Bi$_{3}$Ag$_{3}$Cu$_{2}$La$_{8}$ in P3m1 by ML-r2SCAN -> minimum unscreened ħω_p over polarizations 1.30 eV
Pd$_{3}$MoMg$_{8}$ in P$\bar{1}$ by ML-r2SCAN -> minimum unscreened ħω_p over polarizations 2.96 eV
TiFeCo6 in P4/mmm by ML-r2SCAN -> minimum unscreened ħω_p over polarizations 4.13 eV
Rh$_{3}$Ru$_{4}$Ir$_{7}$Ga$_{2}$Mn$_{2}$ in P4/mmm by ML-r2SCAN -> minimum unscreened ħω_p over polarizations 2.72 eV